crystal; space group; method; remark; result
non-crystalline Al0.32Hf0.27Si0.21Ba0.2O1.017N0.415; -; ML-r2SCAN+rVV10; a learned potential made the glass; mass density (ρ) 5.41 g cm⁻³
amorphous Sr54Al37P9 oxide; -; ML-DFT (r2SCAN); a learned potential made the glass; ε(0) 10.6
Bi16Rh7Se17; Pnma; ML-r2SCAN, from the Fermi surface; -; average unscreened plasma frequency 1.24 eV
ScZrPdAu; F-43m; ML-DFT (r2SCAN); -; plasma frequency ωp 5.02 eV
Sr6Ca2CrCo3Se4O24; P1; ML-hybrid DFT (HSE06); -; predicted band gap Eg 3.01 eV
C6H4I4GaNSTe; P-1; ML-r2SCAN+rVV10; -; ΔEf -0.06 eV atom⁻¹
Al0.125Ga0.875As/Al0.0625Ga0.9375P0.6875Sb0.3125 on In0.375Ga0.625P(001); -; ML-HSE06+SOC; this method failed a lab check; VBO (Al0.125Ga0.875As − Al0.0625Ga0.9375P0.6875Sb0.3125) -0.24 eV
Cr(110) on LiTaO3(10−10) (lithium niobate structure); -; ML-r2SCAN+rVV10 with HSE06 band edges; -; barrier height ΦBn 0.82 eV